Estimates, from a fitted model

# ML-estimated thermal conductivity κ [W/(m K)]; ML-estimated atomic volume [Å^3]
LiBiSeO (P4/nmm) | 1.1 18.0
MgSnAs₂ | 5.6 27
Hf(ZrP)₂ | 12 18.1
LiY₀.₉₉Er₀.₀₁F₄ | 5.6 12.0
La₂AgSb₂Te₆ | 0.58 32
LaAgO₂ | 4.7 19.3
Pb₀.₂₂₀₈Ba₀.₃₃₁₂Cd₀.₂₇₃Sr₀.₁₇₅F₂ | 0.8 15.9
Ca₃GaAs₃ | 1.8 25
Yb₃Ga₅O₁₂ | 5.9 11.4
TlLi₉S₅ | 2.4 17.0
Ba₂HgSe₃ | 0.60 32
BaCuGe₄O₁₀ | 2.8 14.1
Bi₁.₁Sb₀.₉Te₃ | 1.2 33
Al₀.₄₂AsIn₀.₅₈ | 6.0 25
KLi7S4 | 4.6 17.2
Hg₀.₈₉Ba₀.₁₁Se | 0.36 28